Crystal	Symmetry	Functional	Estimated VBM–CBM gap [eV]
Ca₂Ge₂P₄(P₂)	C2, monoclinic	ML-DFT-r2SCAN	0.89
Y₁₁AuF₃₆	P1, triclinic	ML-r2SCANh	3.05
Al₃ZnCoAg₇	P4̄, tetragonal	ML-DFT-r2SCAN	0.00
SrIrSn₅	P3m1, trigonal	ML-DFT-r2SCAN	0.00